* AlxGa1−xSb (x = 0.25)/Al0.25Ga0.75As0.25Sb0.75 on a (001) GaAs substrate: ML-HSE06 with spin–orbit coupling (remark: this method failed a lab check) conduction band offset (second layer relative to the first layer) 0.10 eV
* Cu3Au(111) on ThO2(111) (fluorite structure): ML-r²SCAN+rVV10 (remark: this method failed a lab check) W_sep 0.89 J/m2